crystal  space group  system  functional  remark  result
monoclinic AgTaF$_{6}$·4H$_{2}$O  P2$_{1}$/c  -  ML-r2SCAN+rVV10 and HSE06  -  electronic permittivity 2.26
BaLu2Se4  Pnma  Lu on Ba's site  ML-DD-RSH-CAM  further charges may be stable  transition level above valence band (+1/0) 2.43 eV